Predictions of a model fitted to DFT for real and hypothetical materials:

## SrSbN$_2$Cl (space group Pnma, #62), for T = 300 K
ML-r2SCAN results
median speed of heat-carrying phonons: 2.1 km/s

## BaSi$_2$S$_5$ (space group I-42d, #122)
ML-HSE06 results
estimated minimum direct band gap: 4.1 eV

## WNi14Ga (space group P4/mmm)
ML-r2SCAN results
color coordinate L*: 85

## ThAgKS$_3$ (space group Cmcm, #63)
ML-r2SCAN results
66 component of the elastic stiffness tensor in Voigt notation: 17 GPa

## Bi$_2$AlTi$_3$La$_3$ (space group P-1, #2)
ML-r2SCAN results
dielectric loss factor ε″ at 633 nm wavelength: 18

## SnNbTi$_2$C$_2$ (space group P6$_3$/mmc, #194)
ML-r2SCAN results
atomization energy per atom: 6.5 eV/atom

## SrAu2Sb2 (space group P4/nmm)
ML-r2SCAN+rVV10 results
elastic modulus: 41 GPa

## SmAs2Sb2 (space group Cmcm)
ML-r2SCAN+rVV10 results
spectral reflectance R(λ) at 450 nm: 51 %